Estimates for ideal, clean interfaces

compound  method  work of separation per unit area [J m-2]
BaAg2(011)/CuAl2(101) junction  ML-r²SCAN+rVV10  1.6